Estimated by a model fitted to DFT

Task: estimate the ML-predicted HSE06 result for a single Si atom replacing In next to the Re_In substitutional defect in bixbyite In2O3.
Answer: binding energy (positive if they attract) (Fermi level at the host's own trapped hole's level) -0.5 eV

Q: What does ML-estimated HSE06 give for the Mo_Ga-Mo_Ga pair in α-GaN?
A: The binding energy (attraction positive) for Mo_Ga(0) + Mo_Ga(+1) → Mo_Ga–Mo_Ga(+1) is 0.54 eV.

Q: What does estimated HSE06 give for C on the O sublattice immediately neighbouring one Cl atom in an interstitial position in anatase TiO2?
A: The equilibrium binding energy at mid-gap is -0.18 eV.

Task: estimate the ML-HSE06 result for the Ta_B-V_N complex in h-BN.
Answer: binding energy (attraction positive) for Ta_B(+2) + v_N(+1) → Ta_B–v_N(+3) 0.31 eV

Task: estimate the ML-HSE06 result for interstitial Cu paired with substitutional P on the Ge site at nearest-neighbour distance in Ge-I.
Answer: binding energy (positive if they attract) (Fermi level at the valence band's top) -0.31 eV

Q: What does ML-estimated HSE06 give for a nearest-neighbor pair of substitutional zirconium on the hafnium sublattice and a phosphorus atom occupying a hafnium site in monoclinic HfO2 (P21/c)?
A: The energy lowering upon pairing, P_Hf(-3) + Zr_Hf(0) → P_Hf–Zr_Hf(-3) is 0.12 eV.

Q: What does ML-predicted HSE06 give for one Ag atom in place of a host Si atom and an extra Li atom between lattice sites on neighbouring sites in alpha-quartz SiO2 (P3221)?
A: The binding energy of the pair in charge state -1 is 3.01 eV.

Task: estimate the ML-HSE06 result for a Cu interstitial beside B replacing a Si atom in 4H-SiC.
Answer: energy lowering upon pairing, B_Si(-1) + Cu_i(+1) → B_Si–Cu_i(0) 1.47 eV

Q: What does estimated HSE06 give for a complex of a Ni_In substitution and a Na atom at an interstitial site in CuAu-I ordered InGaAs2 (an ordered alloy)?
A: The binding energy (positive if they attract) (between neutral defects) is 0.87 eV.

Q: What does estimated HSE06 give for a Be atom at an interstitial site paired with a N interstitial in wurtzite AlN?
A: The fixed-charge binding energy (q = +2) is 1 eV.

Q: What does ML-predicted HSE06 give for Se on the O sublattice as a nearest neighbour of one Zr atom in place of a host Ga atom in β-Ga2O3?
A: The reaction energy gain for Se_O(+2) + Zr_Ga(+1) → Se_O–Zr_Ga(+3) is -0.96 eV.

Task: estimate the surrogate HSE06 result for the In_Si substitutional defect with substitutional Ag on the Si site as its nearest neighbour in silicon.
Answer: binding energy for E_F pinned at the valence band's top 1.41 eV